Within ML-r2SCAN meta-GGA, Pd₃Zr₃Sr₃Ba₂S₁₄ (space group Cmcm) (temp. 300 K) is found to have a lattice thermal conductivity (c) of 0.84 W/(m K). Within ML-r2SCAN meta-GGA, MoLaN₃ (space group R3c) (temp. 300 K) is found to have a lattice thermal conductivity (c) of 5.3 W/(m K). Ca₂MgBaSb₂O (space group I4mm) (temp. 300 K) was studied in ML-r2SCAN+rVV10, where its lattice thermal conductivity (c) equals 1.77 W/(m K). Within ML-r2SCAN meta-GGA, Ge3W2O12 (space group R-3c) (at 300 K) is found to have a lattice thermal conductivity (c) of 4.1 W/(m K).